Estimates for ideal, clean interfaces

| Formula | Theory | Remark | Work of separation [J/m^2] |
|---|---|---|---|
| cubic Ag(110)/tetragonal Tb2O2Te(103) | surrogate r²SCAN+rVV10 | this method failed a lab check: work of separation | 1.02 |
| R-3m NaHoS2(10-14) on P41212 TeO2(110) | surrogate r²SCAN+rVV10 | - | 0.69 |
| hexagonal Mo2GaC(10-10)/cubic KCl(100) | surrogate r²SCAN+rVV10 | this method failed a lab check: work of separation | 0.28 |
| orthorhombic CaTi2O4(001)/orthorhombic Ca2Si(100) | surrogate r²SCAN+rVV10 | this method failed a lab check: work of separation | 1.34 |
| cubic Cu(111)/tetragonal Sn(110) | surrogate r²SCAN+rVV10 | - | 2.12 |
| cubic ScRh3(100)/hexagonal PbI2(0001) | surrogate r²SCAN+rVV10 | this method failed a lab check: work of separation | 1.06 |
| cubic ZnSe2(100)/cubic FeSi(100) | surrogate r²SCAN+rVV10 | - | 1.95 |
| orthorhombic FeAl6(100)/cubic GaN(110) | surrogate r²SCAN+rVV10 | this method failed a lab check: work of separation | 2.26 |
| F-43m SiC(111)B on P-3m1 TiS2(0001) | surrogate r²SCAN+rVV10 | - | 1.05 |
| orthorhombic YSi(001)/cubic ErMg(100) | surrogate r²SCAN+rVV10 | - | 2.06 |
| P4/mmm CoPt(001) on I4/mcm V5Si3(100) | surrogate r²SCAN+rVV10 | - | 5.08 |
| Fdd2 Sr3As4(110) on C2/m Ga2O3(100) | surrogate r²SCAN+rVV10 | - | 0.74 |
| hexagonal LiPd(10-10)/tetragonal Nb3B2(111) | surrogate r²SCAN+rVV10 | - | 3.49 |
| hexagonal PdTe(10-11)/rhombohedral RbHoS2(0001) | surrogate r²SCAN+rVV10 | this method failed a lab check: work of separation | 0.4 |
| cubic TmIn3(100)/cubic RuAl(110) | surrogate r²SCAN+rVV10 | - | 3 |
| Tl(0001)/VB(111) (CrB type) | surrogate r²SCAN+rVV10 | this method has passed no lab check, and failed one on pairs that react | 1.6 |
| Fm-3m Pt(100) on Pbca ZnSb(100) | surrogate r²SCAN+rVV10 | this method failed a lab check: work of separation | 3.28 |
| cubic V3Si(110)/cubic Li2Te(110) | surrogate r²SCAN+rVV10 | this method failed a lab check: work of separation | 1.37 |
| Ca(111) on Sr-ended SrSnO3(010) (orthorhombic perovskite structure) | surrogate r²SCAN+rVV10 | this method failed a lab check: a work of adhesion's change between two substrates | 1.22 |
| Pbcn Rh2O3(100) on P4/nmm WO3(001) | surrogate r²SCAN+rVV10 | - | 1.06 |
| cubic PdAs2(100)/orthorhombic LaRh(001) | surrogate r²SCAN+rVV10 | - | 2.36 |
| Pm-3m HfIr3(100) on Fm-3m TaC(100) | surrogate r²SCAN+rVV10 | - | 4.11 |
| cubic YPd3(111)/cubic Ir(111) | surrogate r²SCAN+rVV10 | - | 3.84 |
| Ba(110)/TaN(110) (rock salt structure) | surrogate r²SCAN+rVV10 | this method has passed no lab check, and failed one on pairs that react | 2.46 |